Predictions of a model fitted to DFT for real and hypothetical materials (not first-principles results)

amorphous (B₂O₃)₀.₃₇₉(MgO)₀.₆₂₁ by ML-r²SCAN with HSE06's shift (remark: a learned potential made the glass; this method failed a lab check) → estimated Tauc gap 6.5 eV
amorphous Ge₂₁Sb₆Se₇₃ (at.%) by ML-r²SCAN with HSE06's shift (remark: a learned potential made the glass; this method failed a lab check) → estimated Tauc gap 1.7 eV
amorphous As34Si4Se45S17 by ML-r²SCAN with HSE06's shift (remark: a learned potential made the glass; this method failed a lab check) → estimated Tauc gap 1.7 eV
amorphous In56Mg33Zr11 oxide by ML-r²SCAN with HSE06's shift (remark: a learned potential made the glass; this method failed a lab check) → estimated Tauc gap 2.9 eV